{"formula": "Sr3MgBr8", "sg": "P-1, #2", "case": "(010) face, from the bulk band edges", "xc": "ML-r²SCAN+rVV10", "valence band maximum below the vacuum level [eV]": 6.94}
{"formula": "SnHg3B20S28F12", "sg": "P6_3/mmc, #194", "case": "(10-10) face, from the bulk band edges", "xc": "ML-r2SCAN", "valence band maximum below the vacuum level [eV]": 6.42}
{"formula": "BiInSe4", "sg": "P2/c, #13", "case": "(010) face, from the bulk band edges", "xc": "ML-HSE06", "valence band maximum below the vacuum level [eV]": 5.64}
{"formula": "La2GaRhO6", "sg": "P2_1/c, #14", "case": "(010) face, from the bulk band edges", "xc": "ML-r2SCAN", "valence band maximum below the vacuum level [eV]": 5.06}
{"formula": "C3H6NO5PZn", "sg": "P2_1/c, #14", "case": "(010) face, from the bulk band edges", "xc": "ML-r2SCAN", "valence band maximum below the vacuum level [eV]": 6.98}
{"formula": "LaCrS3", "sg": "Pnma, #62", "case": "(001) face, from the bulk band edges", "xc": "ML-r²SCAN+U", "valence band maximum below the vacuum level [eV]": 4.76}
{"formula": "C12H6O2S2", "sg": "P2_1/c, #14", "case": "(101) face, from the bulk band edges", "xc": "ML-r2SCAN", "valence band maximum below the vacuum level [eV]": 5.54}
{"formula": "benzene I (C6H6)", "case": "(010) face, from the bulk band edges", "xc": "ML-HSE06", "valence band maximum below the vacuum level [eV]": 6.77}